Output of a DFT surrogate for real and hypothetical materials.

Ti₂Al₅Ge₅ in Cmcm by ML-r2SCAN -> interband ε2 (2 eV) 33
Al₄Ga₈Cu₁₂S₃ in C222 by ML-r2SCAN -> interband ε2 (2 eV) 21
AmZr4BiTeP3 in P4/nmm by ML-r2SCAN+rVV10 -> interband ε2 (2 eV) 13
ZrRhIrGa in I4̄m2 by ML-r2SCAN -> interband ε2 (2 eV) 18
ordered Zr₃Sb₀.₆As₀.₄ in Cmcm by ML-r2SCAN -> interband ε2 (2 eV) 21
La₃GaBi₂ in P6₃/mmc by ML-r2SCAN -> interband ε2 (2 eV) 11
Pd₆CoTl in Pm3̄ by ML-r2SCAN -> interband ε2 (2 eV) 22
FePtSi₂ in I4̄ by ML-r2SCAN -> interband ε2 (2 eV) 18
La₂ScAu₄Sn in P3̄m1 by ML-r2SCAN -> interband ε2 (2 eV) 15
SeZr₃Nb in C2/m by ML-r2SCAN -> interband ε2 (2 eV) 23
Pt₂ZrTi₆ in C2/m by ML-r2SCAN -> interband ε2 (2 eV) 26
Pt5Al3 in P4/mmm by ML-r2SCAN -> interband ε2 (2 eV) 19